These notes report only estimates from a machine-learned model of what the named methods would give, not calculations or measurements. Some random noise has been added.

The ML-predicted r2SCAN functional places the best-site segregation energy (interface minus semiconductor interior) for ruthenium at an interstitial site where TiGe₂ (C54) meets Si(111) (remark: an idealized interface) at -1.98 eV.
The binding energy (positive if they attract) (between neutral defects) that ML-predicted HSE06 assigns to the Ni–F complex (Niᵢ–F_P) in ZB indium monophosphide is 1.26 eV.
If you need the work of adhesion (energy per area to part the interface into relaxed surfaces, leaving the impurity where the energy is lower) for a film of Sb(0001) on CoSi(001) with a sheet density of 8.4e14 nitrogen atoms per cm² at the interface (remark: this method has passed no lab check, and failed one on pairs that react), ML-predicted r2SCAN+rVV10 gives 0.45 J/m^2.
With the ML-predicted r2SCAN functional, the solute segregation energy (energy with the dopant at its preferred interface site less that with it in the semiconductor) for the titanium interstitial in the interfacial region of Cd/Si(001) (remark: an idealized interface) works out to -1.0 eV.
Note on a substitutional arsenic atom placed at the Ca₅Ge₃-on-Ge(001) interface (remark: an idealized interface): segregation energy (energy change on moving the dopant from inside the semiconductor to its most stable interface site) with ML-predicted r2SCAN is -1.4 eV.
The ML-predicted r2SCAN+rVV10 value of the relaxed work of separation (impurity left on the energetically preferred surface) for Ir(111) in contact with corundum-type In₂O₃(0001) across an interface containing an amount of carbon equivalent to 2/3 ML (remark: this method failed a lab check: a work of adhesion's change between two substrates) is 1.7 J/m^2.
Going by ML-predicted r2SCAN, the segregation energy (final minus initial energy as the dopant leaves the semiconductor interior for the best interface site) for carbon at a site normally held by Si at the Si(111) face beneath a layer of Pd (remark: an idealized interface) should be -0.6 eV.
This section concerns one zirconium atom in place of a host Mo atom and an added ruthenium atom on top of the layer side by side in monolayer MoS₂, whose complex binding energy (sum of the two neutral formation energies minus that of the neutral pair) in ML-predicted HSE06 is 1.87 eV.
When a pair made of a Pt dopant on a Si site and a Zn dopant on a Si site in zinc-blende Si₀.₅Ge₀.₅ (long-range-ordered alloy) is treated with ML-predicted HSE06, the binding energy (positive if they attract) (between neutral defects) is about 0.36 eV.
Estimated interstitial trapping energy for a monovacancy with three Ge substituted in its first shell in diamond cubic Si with one tantalum atom in an interstitial position attached (remark: all defects neutral) (ML-predicted HSE06): about 3.1 eV.
At the ML-predicted r2SCAN level, the bulk-to-interface segregation energy for the bismuth-on-Ge substitution at the junction of Cr (bcc) and Ge(111) (remark: an idealized interface) is about -1.0 eV.
For a system consisting of interstitial Cl next to interstitial Ti in diamond-cubic Ge (Fd-3m), the ML-predicted HSE06 binding energy Eb (neutral pair from neutral constituents, > 0 is attractive) is 0.5 eV.
With the ML-predicted r2SCAN functional, the segregation energy (final minus initial energy as the dopant leaves the semiconductor interior for the best interface site) for a substitutional boron atom where Ni₃Ge meets Ge(111) (remark: an idealized interface) works out to -0.3 eV.
For reference, the ML-predicted HSE06 association energy (positive = bound) for neutral defects for the H_O–Sb_Si complex in alpha-quartz O₂Si is about 5.1 eV.
Property: film-substrate work of separation (including relaxation, with the impurity remaining on the surface where it is more stable); system: the Ru(0001)-on-β-silicon nitride-type Si₃N₄(101̄0) interface carrying fluorine at 1/4 monolayer coverage (remark: not checked against measurements); ML-predicted r2SCAN value: about 0.0 J/m^2.
Evaluating the interstitial binding energy (relative to the existing neutral cluster and a distant neutral interstitial, positive if bound) for the defect in diamond cubic Si made by adding one sulfur atom in an interstitial position to the vacancy-centred B3V cluster with ML-predicted HSE06 gives about 5.6 eV.
Our ML-predicted HSE06 estimate of the E_bind (isolated defects minus complex) for neutral defects for the complex formed by F in an interstitial position and F in an interstitial position (F_i–F_i) in diamond-cubic germanium is 1.2 eV.
